At the ML-r2SCAN level, Ga7N6 (space group P3m1) shows a net moment of 0.000 μB/atom. According to ML-r²SCAN+U, Sn₂NiCo₂O₈ (space group #12) has a net moment of 0.001 μB/atom. At the ML-r2SCAN level, Mn₃CaP₂ (space group #12) shows a net moment of 0.001 μB/atom. At the ML-r²SCAN+rVV10 level, HfSe₂O₆ (space group #4) shows a net moment of 0.000 μB/atom. According to ML-r²SCAN+rVV10, Sr3Zr2Sc2O5Se2 (space group Cm) has a net moment of 0.000 μB/atom. According to ML-r²SCAN+rVV10, PdTl₂Br₄ (space group #123) has a net moment of 0.000 μB/atom. According to ML-r2SCAN, Cu6CoGeS8 (space group F-43m) has a net moment of 0.025 μB/atom. At the ML-r²SCAN+rVV10 level, C₄H₁₀Cl₂FeO₂ (space group #15) shows a net moment of 0.003 μB/atom.